Estimates for ideal, clean interfaces

compound  theory  remark  work per unit area to separate the interface into two free surfaces [J m-2]
La$_4$Ti$_3$O$_{12}$(10-14)/AlInN$_2$(100) [wurtzite (11-20)] junction  surrogate r2SCAN+rVV10  -  2.15
HfMo$_2$(100)/Ga(001) junction  surrogate r2SCAN+rVV10  -  4.02
MgAu(111)/MnTe(0001) junction  surrogate r2SCAN+rVV10  this method failed a lab check: work of separation  1.05
Fd-3m Pd13Te3(100) on P42/mnm MgF2(100)  surrogate r2SCAN+rVV10  this method failed a lab check: work of separation  0.46
ScNi$_2$(100)/LiPb(11-20) junction  surrogate r2SCAN+rVV10  -  1.92
NiSb$_2$(101)/PrOBr(001) junction  surrogate r2SCAN+rVV10  this method failed a lab check: work of separation  0.24
tetragonal BaTiO$_3$(100)/Ga$_2$AsP(100) [zincblende (110)] junction  surrogate r2SCAN+rVV10  -  0.72
I4/mmm Sr4P2O(001) on P3121 AlAsO4(10-12)  surrogate r2SCAN+rVV10  -  2.63